MnCoPd6 (P4/mmm) by ML-r²SCAN, quasi-harmonic to first order => average linear CTE at 300 K (r2SCAN) 12.8 ppm/°C
Be2Zn3Cd3Se8 (P3m1) by ML-r²SCAN => average linear thermal expansion coefficient at 300 K 7.2 ppm/°C
RbLaNb2O7 (Imma) by ML-r²SCAN => average linear thermal expansion coefficient at 300 K 11.4 ppm/°C
LiTm11V2C21S18 (P2/m) by ML-r²SCAN, quasi-harmonic to first order => average linear CTE at 300 K (r2SCAN) 7.9 ppm/°C
YbSiN2 (I-42d) by ML-r²SCAN, quasi-harmonic to first order => average linear CTE at 300 K (r2SCAN) 7.1 ppm/°C
YMgFe4 (F-43m) by ML-r²SCAN => average linear thermal expansion coefficient at 300 K 14.7 ppm/°C
Li2HgTl (P4/mmm) by ML-r²SCAN, quasi-harmonic to first order => average linear CTE at 300 K (r2SCAN) 32.4 ppm/°C
V4SiC2S (P-6m2) by ML-r²SCAN, quasi-harmonic to first order => average linear CTE at 300 K (r2SCAN) 8.0 ppm/°C
Hf2Rh5PdB (P4/mmm) by ML-r²SCAN, quasi-harmonic to first order => average linear CTE at 300 K (r2SCAN) 7.9 ppm/°C
Li4NiAg2 (R-3m) by ML-r²SCAN, quasi-harmonic to first order => average linear CTE at 300 K (r2SCAN) 27.9 ppm/°C
InYN2 (Pmc2_1) by ML-r²SCAN => average linear thermal expansion coefficient at 300 K 4.2 ppm/°C
IrC (R-3) by ML-r²SCAN => average linear thermal expansion coefficient at 300 K 4.0 ppm/°C
Li4Mg3Si3 (Im-3m) by ML-r²SCAN, quasi-harmonic to first order => average linear CTE at 300 K (r2SCAN) 24.1 ppm/°C
Sr4Zr3In2Se11 (Imm2) by ML-r²SCAN+rVV10 => average linear thermal expansion coefficient at 300 K 13.8 ppm/°C
Sc2MgPt9 (P4/mmm) by ML-r²SCAN, quasi-harmonic to first order => average linear CTE at 300 K (r2SCAN) 9.8 ppm/°C
La8Pb5Ge (I-4) by ML-r²SCAN, quasi-harmonic to first order => average linear CTE at 300 K (r2SCAN) 12.4 ppm/°C
Rh4C3 (I-43d) by ML-r²SCAN => average linear thermal expansion coefficient at 300 K 8.1 ppm/°C
LiCaZn2P5 (Pmn2_1) by ML-r²SCAN, quasi-harmonic to first order => average linear CTE at 300 K (r2SCAN) 12.9 ppm/°C
Cu2SnSe2S (Cmc21) by ML-r²SCAN, quasi-harmonic to first order => average linear CTE at 300 K (r2SCAN) 10.7 ppm/°C
Sc2Si2O7 (Fd-3m) by ML-r²SCAN, quasi-harmonic to first order => average linear CTE at 300 K (r2SCAN) 7.4 ppm/°C
W6Ga2Si (P4/mmm) by ML-r²SCAN, quasi-harmonic to first order => average linear CTE at 300 K (r2SCAN) 6.4 ppm/°C
InW4Se8 (F-43m) by ML-r²SCAN => average linear thermal expansion coefficient at 300 K 8.4 ppm/°C
Ga2SiO5 (P-1) by ML-r²SCAN => average linear thermal expansion coefficient at 300 K 6.5 ppm/°C
Mg4Be4Te3Se2S3 (Ama2) by ML-r²SCAN+rVV10, quasi-harmonic to first order => average linear CTE at 300 K (r2SCAN) 6.4 ppm/°C
CoMnO2 (R3m) by ML-r²SCAN+U => average linear thermal expansion coefficient at 300 K 5.9 ppm/°C
HgCo2S4 (P63/m) by ML-r²SCAN+rVV10 => average linear thermal expansion coefficient at 300 K 8.3 ppm/°C
BaMnGe (P4/nmm) by ML-r²SCAN => average linear thermal expansion coefficient at 300 K 15.1 ppm/°C
Zn2Te5Mo3 (Im-3m) by ML-r²SCAN, quasi-harmonic to first order => average linear CTE at 300 K (r2SCAN) 9.5 ppm/°C
NiAl2S4 (Imma) by ML-r²SCAN => average linear thermal expansion coefficient at 300 K 7.1 ppm/°C
Fe3(BO3)2 (Pnnm) by ML-r²SCAN+U => average linear thermal expansion coefficient at 300 K 9.3 ppm/°C
Mg3BeO4 (P-43n) by ML-r²SCAN => average linear thermal expansion coefficient at 300 K 5.2 ppm/°C
Mn2Be2W3N7 (P6_3/mmc) by ML-r²SCAN, quasi-harmonic to first order => average linear CTE at 300 K (r2SCAN) 6.2 ppm/°C